# Neural-network predictions for possibly hypothetical materials (not calculations)

ML-r2SCAN+rVV10 run on Be10Ge3P20Si2Sn5 [P212121] finished: compression modulus = 88 GPa
ML-r²SCAN run on LiSn6Nb12C9O6 [P-31m] finished: compression modulus = 93 GPa